Estimates, from a fitted model

compound | ML-estimated band gap [electron-volts]
BaKAsS₄: 2.93
AuN₄S₄Br₃: 1.91
MgNd₆S₃O₇: 4.06
WS1.09Se0.91: 1.84
orthorhombic ZnLi₂S₂ (Ibam): 3.97
Ga₄Ge₃Se₉: 1.78
Cu₂GeS₁.₃Se₁.₇: 1.25
tetragonal GaGeCu₀.₂Ag₀.₈S₄ (I-4): 2.72
Al0.8Co1.2S2O7: 4.11
Cu₃ZrS₄: 1.77
AgAlGe₃Se₈: 2.16
Pb₀.₉Sr₀.₁F₂: 5.58
RuS₁.₇₁Se₀.₁₉: 1.28
Al₂SrS₄: 4.96
YbKO₂: 4.47
C₂₂H₂₂N₂O₂Se₂: 2.42
Bi₁.₈₄Sb₀.₁₆S₃: 1.26
B₀.₃Al₀.₇N: 5.95
Cs2RbCrCl6: 2.79
SnBa₂Te₂S₂: 1.45
K₁.₉Cs₀.₁TeS₃: 2.27
La₃Ge₆N₁₁: 3.13
WI₄: 0.76
Pb₃Ga₂Ca₃O₁₂: 2.64
Ca₀.₇Ba₀.₃CuSb: 0.85
AlZnSbTe: 1.95
Rb₀.₉₉Cs₁.₀₁TeBr₆: 2.16
FeV₂GdO₈: 2.02
Sn₀.₈₁Ge₀.₁₉Se: 0.89
Si₂H₆Se₀.₆S₀.₄: 4.77
CsGa₄.₈Er₁.₂CI₁₂: 2.10
monoclinic Ag₂Se₀.₇₅Te₀.₂₅ (P2₁/c): 0.15